Estimated by a model fitted to DFT

ML-predicted r2SCAN+rVV10 predicts that a film of monoclinic HfZrO4(001) [ferroelectric hafnia (100)] on ZnO(10-10) has a work of separation W_sep of 1.81 J/m².
ML-predicted r2SCAN+rVV10 predicts that P63/mmc Os(0001) on Pm-3m VIr3(100) has a work of separation W_sep of 6.3 J/m².
ML-predicted r2SCAN+rVV10 predicts that Fd-3m Ge(110) on P4/nmm NdSF(001) has a work of separation W_sep of 0.74 J/m².
ML-predicted r2SCAN+rVV10 gives a film of NbB(001) on Hf3Al3C5(0001) a work of separation W_sep of 3.2 J/m².